{"compound": "Dy3Mg3Ga8", "space_group": "Immm", "system": "(011) surface", "method": "ML-DFT (r2SCAN)", "CO adsorption energy (r2SCAN) [eV]": -1.0}
{"compound": "hexagonal Li5InS4", "space_group": "P63/m", "system": "Li_S defect", "method": "ML-hybrid DFT (HSE06)", "remark": "further charges may be stable", "acceptor ionization energy (0/-1) [eV]": 3.0}
{"compound": "GeV2O5", "space_group": "Fddd", "system": "at 300 K", "method": "ML-r²SCAN+U", "phonon thermal conductivity of the isotopically pure crystal [W/mK]": 12}
{"compound": "rhombohedral Ca5VP4", "space_group": "R-3m", "system": "v_Ca defect", "method": "ML-hybrid DFT (HSE06)", "remark": "further charges may be stable", "E(+1/0) - E_VBM [eV]": 0.3}
{"compound": "Ba3LaP3", "space_group": "P213", "system": "(201) surface", "method": "ML-r²SCAN+rVV10", "surface energy σ [J/m2]": 0.8}
{"compound": "Ru", "space_group": "P63/mmc", "system": "dilute Al solute", "method": "ML-DFT (r2SCAN)", "solution energy E_sol (elemental solute reference) [eV]": -0.6}
{"compound": "amorphous Si31Ga18Ag11S40", "method": "ML-r²SCAN with HSE06's shift", "remark": "a learned potential made the glass; this method failed a lab check", "estimated optical band gap Eg from the Tauc plot [eV]": 1.2}
{"compound": "amorphous hafnium oxide–IrY interface", "method": "ML-DFT (r2SCAN)", "remark": "a learned potential made the glass", "ideal work of separation with unrelaxed surfaces [J/m2]": 3.2}
{"compound": "tetragonal PbScS(1 1 0) surface", "space_group": "P4/nmm", "method": "ML-r²SCAN+rVV10", "E_vac − EF [eV]": 3.7}
{"compound": "crystalline Ru3Hf on amorphous HfO2", "method": "ML-DFT (r2SCAN)", "remark": "a learned potential made the glass", "ideal work of separation with unrelaxed surfaces [J/m2]": 3.2}
{"compound": "tetragonal Cd3BeS4", "space_group": "I-42m", "method": "ML-DFT (r2SCAN)", "ε∞": 5.4}
{"compound": "scheelite-structured barium tungstate (001)–niobium(110) interface", "method": "ML-r²SCAN+rVV10 with HSE06 band edges", "electron barrier height [eV]": 1.5}
{"compound": "Ti3PtB4", "space_group": "P-6m2", "method": "ML-r²SCAN, from the Fermi surface", "average unscreened plasma frequency [eV]": 3.5}
{"compound": "a-Si-B-P-O (cation ratio Si:B:P = 66:20:14)", "method": "ML-r²SCAN with HSE06's shift", "remark": "a learned potential made the glass; this method failed a lab check", "estimated optical band gap Eg from the Tauc plot [eV]": 8.0}
{"compound": "Hf0.47Zn0.22Bi0.17Zr0.14O1.7 glass", "method": "ML-r²SCAN+rVV10", "remark": "a learned potential made the glass", "mass density (ρ) [g cm⁻³]": 8.2}
{"compound": "orthorhombic CaMnVZnO6", "space_group": "Cmc21", "method": "ML-r²SCAN+U", "remark": "without LO-TO splitting", "highest-frequency Γ mode without LO–TO splitting [cm-1]": 870}